Hf/Ge(110) Schottky contact | ML-r2SCAN with HSE06 band edges (remark: this method failed a lab check) | Schottky barrier to the conduction band: 0.54 eV
CaAg/c-BN(001) Schottky contact | ML-r2SCAN with HSE06 band edges (remark: this method failed a lab check) | Schottky barrier to the conduction band: 3.10 eV
NbIr$_3$/N-terminated diamond(111) Schottky contact | ML-r2SCAN with HSE06 band edges (remark: this method failed a lab check) | Schottky barrier to the conduction band: 1.78 eV
ScPt on GaP(001) | ML-r2SCAN with HSE06 band edges (remark: this method failed a lab check) | Schottky barrier to the conduction band: 0.87 eV
NbPt$_2$/InGaAs$_2$(001) Schottky contact | ML-r2SCAN with HSE06 band edges (remark: this method failed a lab check) | Schottky barrier to the conduction band: -0.01 eV
Sc$_5$Si$_3$/6H-SiC(0001) Schottky contact | ML-r2SCAN with HSE06 band edges (remark: this method failed a lab check) | Schottky barrier to the conduction band: 0.87 eV
ZrNi$_2$Ga/AlGaN$_2$(000$\bar{1}$) Schottky contact | ML-r2SCAN with HSE06 band edges (remark: this method failed a lab check) | Schottky barrier to the conduction band: 2.08 eV
NbPtSi on Si(111) | ML-r2SCAN with HSE06 band edges (remark: this method failed a lab check) | Schottky barrier to the conduction band: 0.58 eV
Au$_5$Sn/AlN(000$\bar{1}$) Schottky contact | ML-r2SCAN with HSE06 band edges (remark: this method failed a lab check) | Schottky barrier to the conduction band: 3.39 eV
VIr3 on Si(001), with segregated Se | ML-r2SCAN with HSE06 band edges (remark: this method failed a lab check) | Schottky barrier to the conduction band: 0.51 eV
Zr$_2$Pd/GaN(000$\bar{1}$) Schottky contact | ML-r2SCAN with HSE06 band edges (remark: this method failed a lab check) | Schottky barrier to the conduction band: 0.42 eV
RuB$_2$/α-Ga$_2$O$_3$(11$\bar{2}$0) Schottky contact | ML-r2SCAN with HSE06 band edges (remark: this method failed a lab check) | Schottky barrier to the conduction band: 0.31 eV
Hf$_2$Si/InGaP$_2$(110) Schottky contact | ML-r2SCAN with HSE06 band edges (remark: this method failed a lab check) | Schottky barrier to the conduction band: 0.75 eV
Nb$_3$Te/ZnSe(110) Schottky contact | ML-r2SCAN with HSE06 band edges (remark: this method failed a lab check) | Schottky barrier to the conduction band: 0.94 eV
ScIr on GaN(0001) | ML-r2SCAN with HSE06 band edges (remark: this method failed a lab check) | Schottky barrier to the conduction band: 0.64 eV
PdSn$_4$/GaN(10$\bar{1}$0) Schottky contact | ML-r2SCAN with HSE06 band edges (remark: this method failed a lab check) | Schottky barrier to the conduction band: 1.06 eV